Mo2OsAs7 (I4/mmm) by ML-r2SCAN+rVV10 => bulk elastic modulus 164 GPa